A fitted model's guesses for known or invented materials.

ML-PBEsol predicts that Ag<sub>5</sub>MgS<sub>4</sub> (space group Immm) has a ρ(300 K) of 71 μΩ-cm.